These calculated values have been blurred a little, so none is exact

alpha-Al2O3, substitutional C on the O site next to substitutional Ca on the Al site
functional: approximate HSE06 hybrid DFT
remark: C_O–Ca_Al(+5) may not be converged; the host may rearrange around C_O–Ca_Al(+3)
transition level above valence band (+5/+3): 2.21 eV

HfO2 (Pca21), Sr on Hf's site next to Ta on Hf's site
functional: approximate HSE06 hybrid DFT
remark: some electrons of Sr_Hf–Ta_Hf(-4) may be the host's own; some electrons of Sr_Hf–Ta_Hf(-5) may be the host's own; Sr_Hf–Ta_Hf(-5) may not be converged
transition level above valence band (-4/-5): 5.46 eV

cubic BN, substitutional C on the N site next to substitutional S on the N site
functional: approximate HSE06 hybrid DFT
transition level above valence band (+1/0): 1.25 eV